InAsTe3 in R3m by ML-r²SCAN (remark: without LO-TO splitting) => highest-frequency Γ mode without LO–TO splitting 190 cm-1
MoCeO4Cl in P21/c by ML-r2SCAN+U (remark: without LO-TO splitting) => highest-frequency Γ mode without LO–TO splitting 955 cm-1
calcium sodium indium fluoride (Ca2NaInF8) in P-1 by ML-r²SCAN (remark: without LO-TO splitting) => highest-frequency Γ mode without LO–TO splitting 487 cm-1
Sc4SrBa3B4Se16 in P21/m by ML-r²SCAN (remark: without LO-TO splitting) => highest-frequency Γ mode without LO–TO splitting 680 cm-1
Mg-Zn-Cu compound MgZn2Cu in Fm-3m by ML-r²SCAN (remark: without LO-TO splitting) => highest-frequency Γ mode without LO–TO splitting 258 cm-1
GeSn7O16 in P3121 by ML-HSE06 (remark: without LO-TO splitting) => highest-frequency Γ mode without LO–TO splitting 868 cm-1
Ba7PdB6O18 in R-3 by ML-r²SCAN (remark: without LO-TO splitting) => highest-frequency Γ mode without LO–TO splitting 1328 cm-1
NaSeCN in P-1 by ML-r2SCAN+rVV10 (remark: without LO-TO splitting) => highest-frequency Γ mode without LO–TO splitting 2232 cm-1
AgNaSiF6 in Immm by ML-r²SCAN (remark: without LO-TO splitting) => highest-frequency Γ mode without LO–TO splitting 753 cm-1
gallium bismuth oxide (GaBiO3) in R-3 by ML-r²SCAN (remark: without LO-TO splitting) => highest-frequency Γ mode without LO–TO splitting 666 cm-1
Sr-Co-Ga compound SrCo2Ga3 in Cmcm by ML-r²SCAN (remark: without LO-TO splitting) => highest-frequency Γ mode without LO–TO splitting 284 cm-1
Cd3Mn3Se4S2 in P21 by ML-r²SCAN (remark: without LO-TO splitting) => highest-frequency Γ mode without LO–TO splitting 290 cm-1
calcium zinc silver fluoride (CaZnAgF6) in P-31c by ML-r²SCAN (remark: without LO-TO splitting) => highest-frequency Γ mode without LO–TO splitting 455 cm-1
BiAsO4 (bismuth arsenate) in I41/amd by ML-r2SCANh (remark: without LO-TO splitting) => highest-frequency Γ mode without LO–TO splitting 868 cm-1
NbTeO5 in P1 by ML-r²SCAN (remark: without LO-TO splitting) => highest-frequency Γ mode without LO–TO splitting 897 cm-1
NbMoO5 in Cm by ML-r2SCAN+U (remark: without LO-TO splitting) => highest-frequency Γ mode without LO–TO splitting 931 cm-1
CoFeAlO4 in P41 by ML-r2SCAN+U (remark: without LO-TO splitting) => highest-frequency Γ mode without LO–TO splitting 719 cm-1
Ni4O5H2 in P-3m1 by ML-r2SCAN+U (remark: without LO-TO splitting) => highest-frequency Γ mode without LO–TO splitting 3000 cm-1
GaSeSbO6 in P42nm by ML-r2SCAN+U (remark: without LO-TO splitting) => highest-frequency Γ mode without LO–TO splitting 790 cm-1
ZnGaCu in R3 by ML-r²SCAN (remark: without LO-TO splitting) => highest-frequency Γ mode without LO–TO splitting 235 cm-1
barium strontium silver hydride (Ba2SrAg3H9) in Pm-3m by ML-r²SCAN (remark: without LO-TO splitting) => highest-frequency Γ mode without LO–TO splitting 1328 cm-1
CaTiP2O8 in I-4m2 by ML-r²SCAN (remark: without LO-TO splitting) => highest-frequency Γ mode without LO–TO splitting 1127 cm-1
Cs2Au2CdBi2 in P-3m1 by ML-r²SCAN (remark: without LO-TO splitting) => highest-frequency Γ mode without LO–TO splitting 170 cm-1
Ba2TeS5 in Cm by ML-r2SCAN+rVV10 (remark: without LO-TO splitting) => highest-frequency Γ mode without LO–TO splitting 430 cm-1